Properties predicted by machine learning for possibly hypothetical materials (not simulated directly)

formula, symmetry, functional, formation energy per atom [eV per atom]
Co3Hf9Ca6N5, P4/nmm, ML-r2SCAN, -0.90
Ta2O7C, I4/mcm, ML-r2SCAN+rVV10, -2.50
ZrSi22O48S, C2, ML-r2SCAN, -2.97
Pb2Nb3TiAs2, P3m1, ML-r2SCAN, -0.42
MnLaCsTe3, Cmcm, ML-r2SCAN+rVV10, -1.39
F8AgTl3, Cm, ML-r2SCAN, -1.95
ZrRb2BaF8, P2/m, ML-r2SCAN, -3.75
Ru8Si2B3, Pmmn, ML-r2SCAN, -0.33
Sr6Ca3Mg, P21/m, ML-r2SCAN, 0.02
Sc2H3CI6Br, P21/c, ML-r2SCAN+rVV10, -0.87
BiInLi2K2O6, P2/c, ML-r2SCAN, -1.68
Ag2In2Y6O13, P-1, ML-r2SCANh, -2.93